Estimated by a model fitted to DFT

crystal  symmetry  case  theory  result
4H-silicon carbide  No. 186  Ga atom occupying a Si lattice site paired with a Re atom occupying a C lattice site  ML-HSE06  binding energy (positive if they attract) (between neutral defects) 3.3 eV
monoclinic HfO2  P21/c  B on Hf's site next to interstitial Na  ML-predicted HSE06  binding energy (positive if they attract) (Fermi level at the host's own trapped hole's level) 0.76 eV
α-quartz silica  -  C atom occupying a Si lattice site paired with a Na atom occupying a Si lattice site  ML-estimated HSE06  binding energy (positive if they attract) (C_Si(0) + Na_Si(+1) → C_Si–Na_Si(+1)) 1.79 eV
AlN (aluminum nitride)  -  Ta atom occupying an Al lattice site paired with the Ni interstitial  ML-estimated HSE06  binding energy (positive if they attract) (Ta_Al(+1) + Ni_i(0) → Ta_Al–Ni_i(+1)) 0.67 eV
rutile germanium dioxide  -  C atom occupying a Ge lattice site paired with a Ca atom occupying a Ge lattice site  estimated HSE06  binding energy (positive if they attract) (C_Ge(+1) + Ca_Ge(+1) → C_Ge–Ca_Ge(+2)) 1.47 eV
C  Fd-3m  Bi on C's site next to interstitial Be  surrogate HSE06  binding energy (positive if they attract) (between neutral defects) 1.63 eV
bixbyite In2O3  Ia-3  Sn on In's site next to interstitial C  surrogate HSE06  binding energy (positive if they attract) (Sn_In(+1) + C_i(0) → Sn_In–C_i(+1)) 0.21 eV
alpha-alumina  -  Li atom occupying an Al lattice site paired with a Mn atom occupying an Al lattice site  estimated HSE06  binding energy (positive if they attract) (Li_Al(-2) + Mn_Al(0) → Li_Al–Mn_Al(-2)) 0.32 eV
zinc-blende Si₀.₅Ge₀.₅  -  In atom occupying a Ge lattice site paired with the H interstitial, an ordered alloy  ML-predicted HSE06  binding energy (positive if they attract) (between neutral defects) 1.52 eV
zircon-type hafnium silicate  -  K atom occupying a Hf lattice site paired with a Ti atom occupying a Hf lattice site  surrogate HSE06  binding energy (positive if they attract) (K_Hf(-3) + Ti_Hf(0) → K_Hf–Ti_Hf(-3)) 0.59 eV
ZnSe (zinc selenide)  -  Cd atom occupying a Zn lattice site paired with a Zn self-interstitial  ML-predicted HSE06  binding energy (positive if they attract) (Cd_Zn(0) + Zn_i(+2) → Cd_Zn–Zn_i(+2)) 0.21 eV
β-gallium oxide  -  Br atom occupying an O lattice site paired with a Nb atom occupying a Ga lattice site  ML-predicted HSE06  binding energy (positive if they attract) (Br_O(+1) + Nb_Ga(+1) → Br_O–Nb_Ga(+2)) -0.55 eV